These calculated values have been blurred a little, so none is exact.

[approximate HSE] The migration energy (E_m) for three-dimensional transport for Sn hopping between interstitial positions in BAs (F-43m, zinc-blende, neutral charge state) is about 2.96 eV.
The approximate r²SCAN prediction for the work of separation with slabs frozen at the interface geometry of Nb3Mo deposited on a-SiO2 (remark: a learned potential made the glass) is about 2.05 J/m^2.
For diffusion of the P_Si-V_Si complex in CoSi2 (Fm-3m, fluorite-type), the approximate r²SCAN migration energy (E_m) for three-dimensional transport is about 2.39 eV.
For the rhenium–6H-SiC (000-1) interface (remark: this method failed its lab check), we find the approximate r²SCAN with HSE06 band edges hole barrier height to be about 1.8 eV.
Approximate HSE binding energy (Fermi level at the conduction band minimum, positive if bound) for the W_Mo–N_S center in molybdenite (MoS2) (P63/mmc): about -0.05 eV.
Result for the Sc_Hf–F_O center in ZrHfO4 (Pc, ordered alloy phase), approximate r²SCAN level, energy of the lowest-lying structure found with net charge 0 and pair distance 4.74 Å, referenced to the closest pair: 0.3 eV.
The metastable (+/2+) defect level above the top of the valence band obtained with approximate r²SCAN for the V_Se–Al_Zn center in ZnSe is 0.35 eV.
Property: binding energy (B_Al^0 + Li_Al^0 -> (B_Al–Li_Al)^0, positive if bound); system: the Li_Al–B_Al center in AlN; approximate HSE value: 0.78 eV.
Applied to diffusion of the Hf_La-V_La complex in La2O3 (P-3m1, hexagonal, 2- charge state), approximate r²SCAN gives the migration barrier within the (0 0 1) plane as about 1.59 eV.
